cubic TmMg(111) on tetragonal HgCdTe$_{2}$(001) [zincblende (100)]
functional: ML-r²SCAN+rVV10
minimum interfacial distance: 2.80 Å

Au2 B1 Ba1 Ir2 (space group Pmmm, #47)
functional: ML-r2SCAN
reflectivity at the dip wavelength: 43.1 %

Ca2 Ir1 Rh3 (space group R3, #146)
functional: ML-r2SCAN
bulk resistivity × electron mean free path: 13.3 ×10⁻¹⁶ Ω m²

Ag4 Au1 Sc1 (space group F$\bar{4}$3m, #216)
functional: ML-r2SCAN
stiffness coefficient c$_{12}$: 91 GPa

S24 Sb6 Th1 Ti1 Y2 Zn2 (space group Cc, #9)
functional: ML-r²SCAN+U shifted to the HSE06 gap
lowest photon energy with direct absorption coefficient α$_{dir}$ ≥ 1 μm⁻¹: 2.03 eV

Cu2 Si2 Sr1 (space group Cmcm, #63)
functional: ML-r2SCAN
average speed of sound: 3.29 km/s

Au9 Br5 I6 Ra20 (space group Pnma, #62)
functional: ML-r2SCAN
imaginary part of the interband dielectric function at 1.25 eV: 9.9

ZrPtRhIn (space group F-43m)
functional: ML-r2SCAN
stiffness coefficient c$_{12}$: 177 GPa